Throughout this document, values are a machine-learned model's estimates of what the named functional would produce, not calculations or measurements. Some random noise has been added.

If you need the E_bind (positive means attraction) for neutral pair from neutral constituents for Cu_{Zr}–Ru_{Si} in zirconium(IV) silicate (#141), estimated HSE06 gives 2.31 eV.
Estimated HSE06 predicts the pair binding energy for neutral pair from neutral constituents (energy released on pairing) for the Va$_{N}$–Sc$_{i}$ complex in Si$_{2}$N$_{2}$O (Cmc2$_{1}$) to be 3.4 eV.
What does estimated HSE06 give for the E_bind (neutral pair from neutral constituents, positive means attraction) of a substitutional La impurity at the Ga site neighboring a Hf interstitial defect in InGaZnO4 (P2/m, No. 10, modeled as an ordered alloy)? about 0.1 eV.
With the estimated HSE06 functional, the pairing energy for neutral pair from neutral constituents (energy cost of separating the pair) for the Ruᵢ-C_{P} associate in indium monophosphide (InP) works out to about 1.6 eV.
The estimated HSE06 result for the binding energy (cost of moving the two defects far apart, all species neutral) of the centre in monolayer MoSe2 resulting from the capture of an extra copper atom on the monolayer by a single Se vacancy is about 2.8 eV.
Entry for the carbon–tellurium complex (C_In–Te_O) in cubic indium oxide: estimated HSE06 binding energy (positive if they attract) (between neutral defects) = 1.2 eV.
